Crystal, Space group, Theory, Remark, Predicted band gap [eV]
Ag2CdSnS4, I-4, ML-G0W0 with spin-orbit coupling, -, 1.45
Cl3F5Pt2, P2_1, ML-HSE06 hybrid DFT, -, 2.71
Ba2CaO6Pu, P2_1/c, ML-HSE06 hybrid DFT, -, 2.79
Rb9In5As8, Ccce, ML-HSE06 hybrid DFT, -, 1.13
Al2F2O8P2Sr, P2_12_12_1, ML-HSE06 hybrid DFT, -, 7.88
Sm2(Si4O4)3·4H2O, P2_1/c, ML-HSE06 hybrid DFT, 4f levels left out, 4.15
FeO3Rh, R3c, ML-HSE06 hybrid DFT, -, 2.51
Ag14Nb7P2Rb9S13Se21, C2, ML-G0W0 with spin-orbit coupling, -, 2.36
AlF6In, R-3, ML-HSE06 hybrid DFT, -, 7.69
CMgNa3O7P, Pmmn, ML-HSE06 hybrid DFT, -, 6.52
GaH6Li3, Cmc2_1, ML-HSE06 hybrid DFT, -, 4.73
Br6CuGeRb2, P-1, ML-HSE06 hybrid DFT, -, 1.04